Properties predicted by machine learning:

When monoclinic Ba8AgO2 [C2/c, monoclinic] is calculated with ML-r²SCAN, the bulk resistivity at room temperature is 101 μΩ·cm. When tetragonal LaPdTa2 [P4/nmm, tetragonal] is calculated with ML-r²SCAN, the bulk resistivity at room temperature is 44 μΩ·cm. We ran ML-r²SCAN on orthorhombic Hf2AlB2 [Immm, orthorhombic] and found that its bulk resistivity at room temperature is 17 μΩ·cm. We ran ML-r²SCAN on triclinic Ba2PdAuP2 [P1, triclinic] and found that its bulk resistivity at room temperature is 68 μΩ·cm. We ran ML-PBEsol on LaU2Si2 [I4/mmm] and found that its bulk resistivity at room temperature is 105 μΩ·cm. When rhombohedral Y2Al2SnGeSe2 [R-3m, rhombohedral] is calculated with ML-r²SCAN, the bulk resistivity at room temperature is 53 μΩ·cm. We ran ML-r²SCAN on trigonal SrHf3AgBiAs2 [P-3m1, trigonal] and found that its bulk resistivity at room temperature is 55 μΩ·cm. We ran ML-r²SCAN on orthorhombic Sc3In2B2 [Cmmm, orthorhombic] and found that its bulk resistivity at room temperature is 27 μΩ·cm. When LaTe2 [Pma2] is calculated with ML-PBEsol + SOC, the bulk resistivity at room temperature is 47 μΩ·cm. We ran ML-PBEsol on ThB12 [Fm-3m] and found that its bulk resistivity at room temperature is 8 μΩ·cm. We ran ML-r²SCAN on trigonal Cr6CN2 [P-31m, trigonal] and found that its bulk resistivity at room temperature is 78 μΩ·cm. We ran ML-r²SCAN on YMg3Pt12 [P4/mmm] and found that its bulk resistivity at room temperature is 21 μΩ·cm. We ran ML-r²SCAN on rhombohedral Sc4Ir2Pd [R-3m, rhombohedral] and found that its bulk resistivity at room temperature is 15 μΩ·cm. When tetragonal Co8Ga [I4/mmm, tetragonal] is calculated with ML-PBEsol, the bulk resistivity at room temperature is 6 μΩ·cm. When orthorhombic V3GaHg2Pd3 [Cmcm, orthorhombic] is calculated with ML-r²SCAN, the bulk resistivity at room temperature is 64 μΩ·cm. When orthorhombic ScZr2Ge3 [Cmcm, orthorhombic] is calculated with ML-r²SCAN, the bulk resistivity at room temperature is 36 μΩ·cm. When tetragonal MnRu3Ge8 [P4/mmm, tetragonal] is calculated with ML-PBEsol, the bulk resistivity at room temperature is 65 μΩ·cm. When tetragonal SrCo8As4 [I4/m, tetragonal] is calculated with ML-PBEsol, the bulk resistivity at room temperature is 81 μΩ·cm. We ran ML-r²SCAN on Cu2SnS3 [Cmc21] and found that its bulk resistivity at room temperature is 64 μΩ·cm. We ran ML-r²SCAN on tetragonal Zr2Bi [P4_2/mnm, tetragonal] and found that its bulk resistivity at room temperature is 78 μΩ·cm. We ran ML-r²SCAN on ScTeSe4 [C2/m] and found that its bulk resistivity at room temperature is 94 μΩ·cm. We ran ML-r²SCAN on tetragonal CaScBN [P4/nmm, tetragonal] and found that its bulk resistivity at room temperature is 25 μΩ·cm. We ran ML-r²SCAN on RbCu4S3 [P4/mmm] and found that its bulk resistivity at room temperature is 83 μΩ·cm. We ran ML-r²SCAN on Y6PtS5 [C2/m] and found that its bulk resistivity at room temperature is 65 μΩ·cm. We ran ML-r²SCAN on cubic ScRh2Al [Fm-3m, cubic] and found that its bulk resistivity at room temperature is 7 μΩ·cm. We ran ML-r²SCAN on tetragonal Pt3CdC [P4_2/mcm, tetragonal] and found that its bulk resistivity at room temperature is 30 μΩ·cm. When tetragonal Ca2In5Bi [P4/mmm, tetragonal] is calculated with ML-r²SCAN, the bulk resistivity at room temperature is 22 μΩ·cm. We ran ML-r²SCAN on tetragonal LaTi10Pd3S20 [I-4m2, tetragonal] and found that its bulk resistivity at room temperature is 180 μΩ·cm. We ran ML-PBEsol on monoclinic Sc3Fe3Ni2Rh4C3 [P2_1/m, monoclinic] and found that its bulk resistivity at room temperature is 80 μΩ·cm. When Li3Ta14TlB32 [Cm] is calculated with ML-r²SCAN, the bulk resistivity at room temperature is 20 μΩ·cm. When tetragonal Cu4Si [I4/m, tetragonal] is calculated with ML-r²SCAN, the bulk resistivity at room temperature is 6 μΩ·cm. When RhPd3Sb8 [P2/m] is calculated with ML-r²SCAN, the bulk resistivity at room temperature is 24 μΩ·cm.